According to ML-DFT-r2SCAN, SrHf2Ag2Ga2 (R-3m) has a Debye-averaged speed of sound of 2.26 km s⁻¹.